Properties predicted by machine learning for real and hypothetical materials (not calculations):

Within ML-HSE06, chlorine substituting for sulfur in SrY2S4 (strontium yttrium sulfide) (#62) (remark: further charges may be stable) is found to have a transition level above valence band (+1/0) of 2.7 eV. Zirconium substituting for hydrogen in C8HCsN4O2 (#2) was studied in ML-r²SCAN with HSE06 band edges (remark: further charges may be stable), where its transition level above valence band (+1/0) equals 1.9 eV. Within ML-r²SCAN with HSE06 band edges, Sb on Ge's site in Ru2Ge3 (Pbcn) (remark: further charges may be stable) is found to have a transition level above valence band (+1/0) of 0.9 eV. S on N's site in WN2 (Fd-3m) was studied in ML-HSE06 (remark: further charges may be stable), where its transition level above valence band (+1/0) equals 1.4 eV. The lithium interstitial in Mn(NO3)2 (#14) was studied in ML-HSE06 (remark: further charges may be stable), where its transition level above valence band (+1/0) equals 2.6 eV. Within ML-DD-RSH-CAM, a cesium vacancy in Cs2Se2O7 (#47) (remark: further charges may be stable) is found to have a transition level above valence band (+1/0) of 2.3 eV. Within ML-HSE06, a germanium vacancy in K2CdGeTe4 (#121) (remark: further charges may be stable) is found to have a transition level above valence band (+1/0) of 0.7 eV. Within ML-r²SCAN with HSE06 band edges, interstitial Ba in BaSr2(O2)3 (P-1) (remark: further charges may be stable) is found to have a transition level above valence band (+1/0) of 2.6 eV. Interstitial H in Ca5Se2S3O20 (Fddd) was studied in ML-DD-RSH-CAM (remark: further charges may be stable), where its transition level above valence band (+1/0) equals 4.9 eV. P vacancy in Ba3(PO4)2 (R-3m) was studied in ML-r²SCAN with HSE06 band edges (remark: further charges may be stable), where its transition level above valence band (+1/0) equals 2.3 eV. F on S's site in ZrS3 (Cmcm) was studied in ML-DD-RSH-CAM (remark: further charges may be stable), where its transition level above valence band (+1/0) equals 1.9 eV. The fluorine self-interstitial in LiTaF6 (lithium tantalum fluoride) (#148) was studied in ML-HSE06 (remark: further charges may be stable), where its transition level above valence band (+1/0) equals 1.3 eV. Within ML-r²SCAN+rVV10 with HSE06 band edges, Sb on Te's site in Sr2CaTe3 (P-3m1) (remark: further charges may be stable) is found to have a transition level above valence band (+1/0) of 0.2 eV. Within ML-r²SCAN with HSE06 band edges, fluorine substituting for oxygen in CoGaAl2O6 (cobalt gallium aluminum oxide) (#146) (remark: further charges may be stable) is found to have a transition level above valence band (+1/0) of 3.2 eV. Within ML-HSE06, a phosphorus-on-indium antisite in Ga3InP4 (gallium indium phosphide) (#215) (remark: further charges may be stable) is found to have a transition level above valence band (+1/0) of 1.3 eV. Tungsten substituting for antimony in SbI3 (#148) was studied in ML-HSE06 (remark: further charges may be stable), where its transition level above valence band (+1/0) equals 0.9 eV. Within ML-r²SCAN+rVV10 with HSE06 band edges, interstitial Sr in Ba2SrBi2 (Cmc21) (remark: further charges may be stable) is found to have a transition level above valence band (+1/0) of 1.3 eV. Within ML-DD-RSH-CAM, the lithium interstitial in La2GeTe4 (#14) (remark: further charges may be stable) is found to have a transition level above valence band (+1/0) of 1.2 eV. Fluorine substituting for selenium in YScSe3 (yttrium scandium selenide) (#12) was studied in ML-HSE06 (remark: further charges may be stable), where its transition level above valence band (+1/0) equals 1.4 eV. Within ML-r²SCAN with HSE06 band edges, the hydrogen interstitial in Mg6TiO8 (magnesium titanium oxide) (#225) (remark: further charges may be stable) is found to have a transition level above valence band (+1/0) of 4.4 eV. O vacancy in Na5CuO2S (P42/nmc) was studied in ML-DD-RSH-CAM (remark: further charges may be stable), where its transition level above valence band (+1/0) equals 2.6 eV. Oxygen substituting for sulfur in HgS (mercury sulfide) (#216) was studied in ML-HSE06 (remark: further charges may be stable), where its transition level above valence band (+1/0) equals 0.2 eV. Fluorine substituting for sulfur in Ca5SeS4 (#12) was studied in ML-HSE06 (remark: further charges may be stable), where its transition level above valence band (+1/0) equals 3.2 eV. Vanadium substituting for cadmium in CdZnTe2 (cadmium zinc telluride) (#122) was studied in ML-r²SCAN+rVV10 with HSE06 band edges (remark: further charges may be stable), where its transition level above valence band (+1/0) equals 0.8 eV. Oxygen substituting for nitrogen in C10H10N2S6Zn (#15) was studied in ML-r²SCAN+rVV10 with HSE06 band edges (remark: further charges may be stable), where its transition level above valence band (+1/0) equals 1.2 eV. Sulfur substituting for nitrogen in MgCN2 (#194) was studied in ML-HSE06 (remark: further charges may be stable), where its transition level above valence band (+1/0) equals 2.8 eV. Within ML-r²SCAN with HSE06 band edges, fluorine substituting for oxygen in BaTi2O5 (barium titanium oxide) (#62) (remark: further charges may be stable) is found to have a transition level above valence band (+1/0) of 3.9 eV. The hydrogen interstitial in MnS2 (manganese sulfide) (#164) was studied in ML-r²SCAN+rVV10 with HSE06 band edges (remark: further charges may be stable), where its transition level above valence band (+1/0) equals 0.7 eV. Within ML-HSE06, fluorine substituting for oxygen in Li2Mg2(SO4)3 (#60) (remark: further charges may be stable) is found to have a transition level above valence band (+1/0) of 3.4 eV. Within ML-DD-RSH-CAM, O vacancy in HfTiSiO6 (P21212) (remark: further charges may be stable) is found to have a transition level above valence band (+1/0) of 5.0 eV. Within ML-r²SCAN+rVV10 with HSE06 band edges, Te on Zn's site in HgZn2Se3 (Cc) (remark: further charges may be stable) is found to have a transition level above valence band (+1/0) of 0.8 eV.